Estimated by a model fitted to DFT

| Crystal | Theory | Work of separation per unit area [J m-2] |
|---|---|---|
| Pt3Si (10-1) deposited on MgPd (100) | ML-r2SCAN+rVV10 | 3 |